Estimates for ideal, clean interfaces

Compound	Method	Remark	W_sep [J/m^2]
hexagonal BeO(11-20)/trigonal Te(10-10)	ML-estimated r²SCAN+rVV10	-	0.27
cubic SrMnO3(110)/tetragonal InGaSb2(100) [zincblende (110)]	ML-estimated r²SCAN+rVV10	-	1.03
orthorhombic RuB2(100)/tetragonal Zr3GeO8(101)	ML-estimated r²SCAN+rVV10	this method failed a lab check: work of separation	2.18
trigonal HfTe2(0001)/trigonal Er2O2Se(0001)	ML-estimated r²SCAN+rVV10	this method failed a lab check: work of separation	0.44
cubic LaRu2(111)/hexagonal ZrNi3(0001)	ML-estimated r²SCAN+rVV10	-	3.49
P-6m2 WN(10-10) on F-43m CdS(110)	ML-estimated r²SCAN+rVV10	this method failed a lab check: work of separation	0.4
cubic NiMnSb(110)/tetragonal CuInSe2(101)	ML-estimated r²SCAN+rVV10	this method failed a lab check: work of separation	1.28
I41md TaP(001) on I-4 Ni3P(110)	ML-estimated r²SCAN+rVV10	-	4.37
tetragonal Zr2Si(101)/bct Pa(110)	ML-estimated r²SCAN+rVV10	-	3.29
P213 OsSi(100) on Pn-3m SiC2N4(100)	ML-estimated r²SCAN+rVV10	-	2.12
cubic BaNbO3(110)/orthorhombic VB(111)	ML-estimated r²SCAN+rVV10	-	1.85
rhombohedral MgTiO3(01-12)/cubic Cu3TaS4(110)	ML-estimated r²SCAN+rVV10	-	0.68
Be(0001)/RuB2(210) interface	ML-estimated r²SCAN+rVV10	this method has passed no lab check, and failed one on pairs that react	3.45
orthorhombic Co2Si(001)/orthorhombic Cu2GeTe3(121)	ML-estimated r²SCAN+rVV10	-	2.36
tetragonal TiGa3(112)/B2 ErMg(100)	ML-estimated r²SCAN+rVV10	-	2.75
rhombohedral BaSnF6(11-20)/cubic Mg2Sn(111)	ML-estimated r²SCAN+rVV10	-	0.7
Cu3Au(111)/Si2N2O(110) interface	ML-estimated r²SCAN+rVV10	this method failed its lab check	1.7
cubic CoGa(110)/C49 ZrSi2(021)	ML-estimated r²SCAN+rVV10	-	3.01
monoclinic Co2Al9(101)/hexagonal Hf(10-11)	ML-estimated r²SCAN+rVV10	-	3.77
hexagonal Pt2B(0001)/α-Al(100)	ML-estimated r²SCAN+rVV10	-	3.51
P6/mmm ThNi2(0001) on P-6m2 LiPd(10-11)	ML-estimated r²SCAN+rVV10	-	2.83
Immm Na2PtO2(001) on P42/nmc HfO2(100)	ML-estimated r²SCAN+rVV10	-	1.06
P6/mmm FeSn(0001) on P6/mmm TaB2(0001)	ML-estimated r²SCAN+rVV10	-	4.75
tetragonal V3B2(100)/cubic AgCl(110)	ML-estimated r²SCAN+rVV10	this method failed a lab check: work of separation	2.68
hexagonal Co(0001)/cuprite Cu2O(110)	ML-estimated r²SCAN+rVV10	this method failed a lab check: work of separation	2.23
Fm-3m Ag(111) on I4/mmm Ca4Bi2O(001)	ML-estimated r²SCAN+rVV10	this method failed a lab check: work of separation	0.98
Pnma IrGe(001) on Pm-3m ScPt3(100)	ML-estimated r²SCAN+rVV10	-	3.3
Pnma LaAsTe(100) on R-3m Bi2Se3(0001)	ML-estimated r²SCAN+rVV10	-	0.54
C40 NbGe2(10-10)/cubic Rb2SnCl6(100)	ML-estimated r²SCAN+rVV10	this method failed a lab check: work of separation	0.45
tetragonal AgInS2(110)/perovskite LaLuO3(100)	ML-estimated r²SCAN+rVV10	-	1.15
NaCl-type LaBi(100)/orthorhombic Ag3Sn(001)	ML-estimated r²SCAN+rVV10	-	1.19
hexagonal Sr(10-10)/rhombohedral RbHoSe2(10-14)	ML-estimated r²SCAN+rVV10	this method failed a lab check: work of separation	0.85